Output of a DFT surrogate for materials that may not exist.

We ran ML-r²SCAN+rVV10 on a-Si–Zr–O–N (37.9 at.% Si, 2.4 at.% Zr, 17.9 at.% O and 41.8 at.% N) (remark: a learned potential made the glass) and found that its formation energy is -1.59 eV/atom.
When amorphous Si62Ge33Al5 oxide is calculated with ML-DFT-r2SCAN (remark: a learned potential made the glass), the static dielectric constant is 4.43.
When the IrO2 (100)/Ag2SeO4 (111) interface is calculated with ML-r²SCAN+rVV10 (remark: this method failed a lab check), the work of separation is 1.19 J/m².
When a-Si–B–O–N (32.1 at.% Si, 5.2 at.% B, 43.9 at.% O and 18.8 at.% N) is calculated with ML-r²SCAN+rVV10 (remark: a learned potential made the glass), the Young's modulus is 103 GPa.
When WCaN4 (Pbam, No. 55) is calculated with ML-DFT-r2SCAN, the electronic permittivity by r2SCAN is 7.98.
When amorphous Al48P35Zr17 oxide is calculated with ML-r²SCAN with HSE06's shift (remark: a learned potential made the glass; this method failed a lab check), the estimated Tauc gap is 5.79 eV.
When Bi2ZnRhO6 (R3) is calculated with ML-DFT-r2SCAN, the phonon-limited resistivity at 300 K is 118 μΩ cm.
When a-GaTeS (atomic ratio Ga:Te:S = 44:44:12) is calculated with ML-r²SCAN with HSE06's shift (remark: a learned potential made the glass; this method failed a lab check), the estimated Tauc gap is 1.14 eV.
When CoVTi47Ge47 (Pm, No. 6) is calculated with ML-DFT-r2SCAN, the phonon-limited resistivity at 300 K is 86 μΩ cm.
When the Hg0.125Zn0.6875Cd0.1875S/Si heterojunction, strained to Ge (001) is calculated with ML-HSE06 + spin-orbit coupling (remark: this method failed a lab check), the electron barrier from the first layer into the second is -0.32 eV.
When the HfRh–c-BN (110) interface is calculated with ML-r²SCAN with HSE06 band edges (remark: this method failed a lab check), the electron barrier is 3.03 eV.
We ran ML-DFT-r2SCAN on NbPdS3 (Pm) and found that its bulk modulus is 50.1 GPa.
We ran ML-r²SCAN+rVV10 on a-Sn–Ti–Ge–Bi–O (13.2 at.% Sn, 9.5 at.% Ti, 7.8 at.% Ge, 3.4 at.% Bi and 66.1 at.% O) (remark: a learned potential made the glass) and found that its density is 5.58 g/cm³.
When the (100) surface of Li3IrO3 (P42/mnm) is calculated with ML-r²SCAN+U, the ionization energy is 3.46 eV.
When a dilute solid solution of titanium in carbon (C) (P6_3/mmc, No. 194) is calculated with ML-r²SCAN+rVV10, the heat of solution from its element is 4.46 eV.
We ran ML-DFT-r2SCAN on Sc7Al2Cd9Si9Ni2 (P1, No. 1) and found that its phonon-limited resistivity at 300 K is 37.5 μΩ cm.
We ran ML-DFT-r2SCAN on the (10-11) surface of Nd5Ge3C (P63/mcm) and found that its surface energy is 0.92 J/m2.
We ran ML-r²SCAN+rVV10 on a-AsSbP (atomic ratio As:Sb:P = 14:30:56) (remark: a learned potential made the glass) and found that its density is 4.32 g/cm³.
When BiTa(As2O7)2 (P21/c) is calculated with ML-DFT-r2SCAN, the mean electron effective mass is 1.39 m_e.
When the SiGe (Ge content 15.625%)/SiGe (Ge content 21.875%) heterojunction, strained to GaAs (110) is calculated with ML-HSE06 + spin-orbit coupling (remark: this method failed a lab check), the hole barrier from the first layer into the second is -0.02 eV.
We ran ML-r²SCAN+rVV10 on InNbMn6SbAs (P4/nmm, No. 129) and found that its plasma frequency is 2.34 eV.
We ran ML-r²SCAN+rVV10 with HSE06 band edges on InGaN2 (010) [wurtzite (10-10)] with a triclinic HfZrO4 (001) [baddeleyite (001)] overlayer and found that its valence offset (film less substrate) is -1.88 eV.
We ran ML-r²SCAN+rVV10 on Hf2Y2BaO (P4/mmm, No. 123) and found that its shear modulus is 38.7 GPa.
We ran ML-r²SCAN+rVV10 on the Si3Ge3O13 (100) surface (C2, No. 5) and found that its ionization energy is 7.98 eV.